Crystal, Space group, Method, Maximum plasma frequency [eV]
Ta4NiGe, P4/mcc, ML-r2SCAN, 3.03